In place of calculations or measurements, all entries below give a machine-learned model's estimate of what the named method would yield. Some random noise has been added.

Result for interstitial Mn added to the vacancy-dopant cluster In4V in Si, ML-estimated HSE06 level, trapping energy (energy released when the neutral cluster binds one more neutral interstitial): 1.7 eV.
According to ML-estimated r2SCAN, the best-site segregation energy for an interstitial Fe atom where HfN meets Si(110) (remark: an idealized interface) equals about -1.25 eV.
The neutral-state binding energy that ML-estimated HSE06 assigns to Zn on the Zr sublattice paired with the Ba_Zr substitutional defect at nearest-neighbour distance in HfZrO4 (Pc) is about 1.03 eV.
As for an extra Na atom between lattice sites at the interface of HfGa3 (relaxed from COD 1522705) on Si(110) (remark: an idealized interface), the interfacial segregation energy (energy at the preferred interface site, taking the semiconductor interior as zero) with ML-estimated r2SCAN comes out at -1.36 eV.
